Properties predicted by machine learning.

ML-DD-RSH-CAM predicts that a Nb dopant on a W site (Nb(W)) in W₂Ag₃Na₃O₆F₆ (space group No. 148) (remark: further charges may be stable) has a transition level above valence band (0/-1) of 2.16 eV. ML-DD-RSH-CAM predicts that a Ge dopant on an As site (Ge(As)) in SnBe₂SiAs₄ (space group No. 82) (remark: further charges may be stable) has a transition level above valence band (0/-1) of 0.27 eV. ML-DD-RSH-CAM gives Lu on Co's site in Lu14Sc2AlCo7O36 (space group Fdd2) (remark: further charges may be stable) a transition level above valence band (0/-1) of 4.39 eV. ML-HSE06 predicts that a C dopant on a N site (C(N)) in GaB₂N₃ (space group No. 8) (remark: further charges may be stable) has a transition level above valence band (0/-1) of 1.41 eV. ML-r2SCAN with HSE06 band edges predicts that Rh vacancy in Ag8AlRh7S16 (space group C2/m) (remark: further charges may be stable) has a transition level above valence band (0/-1) of 0.67 eV. ML-r2SCAN+rVV10 with HSE06 band edges gives a Sb dopant on a Te site (Sb(Te)) in magnesium telluride (space group No. 194) (remark: further charges may be stable) a transition level above valence band (0/-1) of 0.43 eV. ML-HSE06 gives antisite Zn on the S sublattice (Zn(S)) in zinc(II) sulfide (space group No. 62) (remark: further charges may be stable) a transition level above valence band (0/-1) of 2.73 eV. ML-r2SCAN with HSE06 band edges predicts that a missing S atom (v(S)) in Al₂CuAgS₄ (space group No. 121) (remark: further charges may be stable) has a transition level above valence band (0/-1) of 1.78 eV. ML-HSE06 gives a K dopant on a Ba site (K(Ba)) in barium telluride (space group No. 225) (remark: further charges may be stable) a transition level above valence band (0/-1) of 0.13 eV. ML-r2SCAN with HSE06 band edges predicts that Co on Rb's site in KRbS2F10 (space group Cm) (remark: further charges may be stable) has a transition level above valence band (0/-1) of 5.42 eV. ML-r2SCAN with HSE06 band edges predicts that a missing Ag atom (v(Ag)) in CdAg₂SiSe₂O₂ (space group No. 5) (remark: further charges may be stable) has a transition level above valence band (0/-1) of 0.24 eV. ML-HSE06 predicts that a C dopant on a Se site (C(Se)) in Pt₃Ta₂Se₈ (space group No. 55) (remark: further charges may be stable) has a transition level above valence band (0/-1) of 0.76 eV. ML-DD-RSH-CAM predicts that antisite Te on the Ga sublattice (Te(Ga)) in digallium tritelluride (space group No. 9) (remark: further charges may be stable) has a transition level above valence band (0/-1) of 0.48 eV. ML-r2SCAN with HSE06 band edges gives a Cl dopant on a S site (Cl(S)) in Ni₂Bi₂S₅ (space group No. 84) (remark: further charges may be stable) a transition level above valence band (0/-1) of 1.33 eV. ML-HSE06 predicts that a La dopant on a Ba site (La(Ba)) in barium orthogermanate (space group No. 14) (remark: further charges may be stable) has a transition level above valence band (0/-1) of 4.65 eV. ML-HSE06 gives a Mg dopant on a Gd site (Mg(Gd)) in Ni₂Gd₂O₅ (space group No. 84) (remark: further charges may be stable) a transition level above valence band (0/-1) of 0.51 eV. ML-HSE06 predicts that B on Sn's site in CaGa2SnAs4 (space group I-42m) (remark: further charges may be stable) has a transition level above valence band (0/-1) of 0.05 eV. ML-HSE06 predicts that a Pr-on-Au substitution in tetragonal Au2BaO2 (space group I41/amd) (remark: further charges may be stable; 4f levels left out) has a transition level above valence band (0/-1) of 2.44 eV. ML-r2SCAN+rVV10 with HSE06 band edges gives Li on Mg's site in MgZn3S4 (space group I-42m) (remark: further charges may be stable) a transition level above valence band (0/-1) of 0.55 eV. ML-DD-RSH-CAM gives W on H's site in C11H9ClN4O4 (space group P-1) (remark: further charges may be stable) a transition level above valence band (0/-1) of 3.31 eV. ML-DD-RSH-CAM gives a Ni dopant on a Mg site (Ni(Mg)) in magnesium selenate (space group No. 62) (remark: further charges may be stable) a transition level above valence band (0/-1) of 6.92 eV. ML-r2SCAN with HSE06 band edges gives a missing Ga atom (v(Ga)) in Fe₃GaN₄ (space group No. 6) (remark: further charges may be stable) a transition level above valence band (0/-1) of 1.15 eV. ML-HSE06 gives a missing C atom (v(C)) in C₁₈H₁₆N₂O₂ (space group No. 2) (remark: further charges may be stable) a transition level above valence band (0/-1) of 3.17 eV. ML-HSE06 gives a Pm dopant on a Ca site (Pm(Ca)) in calcium magnesium carbonate (space group No. 148) (remark: further charges may be stable; 4f levels left out) a transition level above valence band (0/-1) of 5.73 eV. ML-r2SCAN with HSE06 band edges predicts that S on F's site in RaSnF6 (space group R-3) (remark: further charges may be stable) has a transition level above valence band (0/-1) of 5.27 eV. ML-r2SCAN+rVV10 with HSE06 band edges predicts that Mn on Y's site in Y2Se3 (space group Fddd) (remark: further charges may be stable) has a transition level above valence band (0/-1) of 0.88 eV. ML-r2SCAN+rVV10 with HSE06 band edges gives a missing W atom (v(W)) in ordered W₀.₈₇₅Mo₀.₁₂₅Se₂ (space group No. 187) (remark: further charges may be stable) a transition level above valence band (0/-1) of 0.53 eV. ML-HSE06 gives N on P's site in In4AsP3 (space group Amm2) (remark: further charges may be stable) a transition level above valence band (0/-1) of 1.45 eV. ML-r2SCAN with HSE06 band edges gives a native Ga interstitial (Gaᵢ) in copper gallium disulfide (space group No. 122) (remark: further charges may be stable) a transition level above valence band (0/-1) of 2.02 eV. ML-r2SCAN with HSE06 band edges gives a Pb dopant on an In site (Pb(In)) in ordered In₀.₇₅Al₁.₂₅O₃ (space group No. 230) (remark: further charges may be stable) a transition level above valence band (0/-1) of 2.79 eV. ML-HSE06 predicts that a Mg dopant on a Sc site (Mg(Sc)) in AgScBaS₃ (space group No. 63) (remark: further charges may be stable) has a transition level above valence band (0/-1) of 0.02 eV. ML-r2SCAN+rVV10 with HSE06 band edges predicts that a missing B atom (v(B)) in SbB₁₅Se₁₆ (space group No. 8) (remark: further charges may be stable) has a transition level above valence band (0/-1) of 0.41 eV.